Surrogate-model predictions

## silicon, Ag occupying one Si site paired with an interstitial N atom at nearest-neighbour distance
ML-estimated HSE06 results
remark: shallow levels aren't counted
transition level above valence band (+1/0): 0.21 eV

## monoclinic HfO2, extra F atom between lattice sites and La substituting for Hf on neighbouring sites
surrogate HSE06 results
binding energy (attraction positive) for La_Hf(-1) + F_i(-1) → La_Hf–F_i(-2): 0.43 eV

## 4H-SiC (space group P63mc), F_C-C_i pair
estimated HSE06 results
pair binding energy for a Fermi level at the conduction band's bottom: 4.42 eV